All results below come from a machine-learned surrogate that estimates what the named method would give; none is a calculation or measurement. Some random noise has been added.

Using ML-r²SCAN, we find that the bulk-to-interface segregation energy for the N-on-Si substitution in the interfacial region of Ag/SiGe(100) (remark: an idealized interface) is -1.3 eV.
In this work, the relaxed adhesion energy (work per area to split the interface, minimized over which surface keeps the impurity) for a film of Sb(0001) on TaN-terminated ε-Fe2N-structured Ta2N(-12-11) with F at a dose of 1.4e15 cm^-2 at the interface (remark: not checked against measurements) at the ML-r²SCAN level is 0.00 J/m2.
The ML-HSE06 result for the interstitial trapping energy (energy before capture minus energy after, neutral charge states throughout) of interstitial Au attached to the Be3V cluster in diamond cubic silicon is about 4.65 eV.
The relaxed work of separation that ML-r²SCAN+rVV10 assigns to RuAl(110) in contact with Al2O3(100) (β-gallia type) across an interface containing C at 0.62 monolayer coverage (remark: this method failed a lab check: a work of adhesion's change between two substrates) is about 0.42 J/m2.
Applied to Pd(001) on bixbyite-structured Y2O3(110) with 0.20 ML of O between them (remark: not checked against measurements), ML-r²SCAN gives the work of separation as about 1.2 J/m2.
